Machine-learning estimates for materials that may not exist.

ML-DFT-r2SCAN predicts that dilute-limit P incorporation in iron in Fm$\bar{3}$m has a solution enthalpy referenced to the pure solute element of -0.53 eV. an ML model of the study of a defect (r²SCAN, against HSE06's band edges) predicts that the point defect Fe$_{\mathrm{Na}}$ in Ca$_4$NaB$_3$N$_6$ in Im$\bar{3}$m (remark: further charges may be stable) has an energy of formation of the defect with the Fermi energy at the gap centre, in the growth limit that favours it of 1.29 eV.